# A fitted model's guesses

formula  space group  system  theory  remark  result
MoB2O6  C2/c  -  ML-r2SCAN+rVV10  without LO-TO splitting  ω_max(Γ) 1371 cm-1
R-3m MgAl2Se4(0001) on R3m GeTe(11-20)  -  -  ML-r2SCAN+rVV10 with HSE06 band edges  -  VBM of MgAl2Se4 relative to GeTe -0.67 eV
CsTa2Nb8C3S10  R-3m  -  ML-r²SCAN  -  ωp 2.63 eV
Sr6TeO6F6  F-43m  (110) surface plane  ML-r2SCAN+D4  -  γ_surf 0.76 J/m²
BaNiF4  Cmc2_1  -  ML-r²SCAN  without LO-TO splitting  ω_max(Γ) 501 cm-1
Sb3Zr deposited on a-HfSiO4  -  -  ML-r²SCAN  a learned potential made the glass  ideal work of separation with unrelaxed surfaces 0.38 J/m²
BaIn4Cd  Cmmm  (131) surface plane  ML-GGA-PBEsol  -  WF 3.61 eV
Sr0.5Pb0.5Zr0.75Hf0.25O3/Sr0.5Ba0.5TiO3 heterojunction, (001) orientation, at the in-plane lattice constant of PbTiO3  -  -  an ML model of a dielectric-dependent hybrid+SOC  this method failed a lab check  CBM of Ba0.5Sr0.5TiO3 relative to Sr0.5Pb0.5Zr0.75Hf0.25O3 -1.35 eV
Ba3Al4O9  P-1  at 300 kelvin  ML-r²SCAN  -  κ_lat without phonon-isotope scattering 2.75 W m⁻¹ K⁻¹
Cu2MnTiS4  I-42m  -  ML-r²SCAN  -  electron effective mass m* 1.42 m0
GaAs0.25P0.75/In0.0625Al0.3125Ga0.625As on GaP(001)  -  -  ML-HSE06+SOC  this method failed a lab check  VBM of GaAs0.25P0.75 relative to In0.0625Al0.3125Ga0.625As -0.36 eV
amorphous SiO2/HfO2 with a mixed-oxide dipole layer (75% Yb, 25% Sr)  -  -  ML-r²SCAN  a learned potential made the glass; this method failed a lab check; the HfO2 is largely crystalline  ΔVT -0.528 V
In0.125Ga0.875As0.5Sb0.5/Al0.4375In0.5625As0.125Sb0.875 heterojunction, (001) orientation, at the in-plane lattice constant of GaSb  -  -  ML-HSE06+SOC  this method failed a lab check  CBM of Al0.4375In0.5625As0.125Sb0.875 relative to In0.125Ga0.875As0.5Sb0.5 0.69 eV
In5Ge3  I4/mcm  (100) surface plane  ML-RPBE  -  ΔE_H (RPBE) 0.39 eV
CuAuBi3  P2_1/m  (012) surface plane  ML-r²SCAN  -  WF 4.14 eV
Li2Tl2SeS3  R3m  -  ML-TASK  -  estimated energy gap 1.12 eV
Th4C2NCl2  Amm2  -  ML-r2SCAN+D4  -  ΔHf -1.38 eV/atom
Sm(0001) (P6_3/mmc) on a Ca4Bi2O(001) (I4/mmm) substrate  -  -  ML-r2SCAN+rVV10 with HSE06 band edges  this method failed a lab check; 4f levels left out  n-type Schottky barrier 0.08 eV
LiTeO2Cl  R3m  -  ML-G0W0 with spin-orbit coupling  -  estimated energy gap 5.07 eV
Ga4SnAs2Se  I-42m  (102) surface plane  ML-r²SCAN  -  r²SCAN ΔE_ads(S) -0.45 eV
Sr21Sc6O26  Imm2  -  ML-r²SCAN  -  ΔHf -3.00 eV/atom
K3Sb  Fm-3m  Sn on Sb's site  ML-r2SCAN+rVV10 with HSE06 band edges  further charges may be stable  (+/0) donor level above the valence band 0.49 eV
MnNbF6  P-1  -  ML-r2SCAN+U and HSE06  -  static εr 6.52
Cs2Ag3ZrF12  P6_3  -  ML-r2SCAN+rVV10  -  incompressibility 38.0 GPa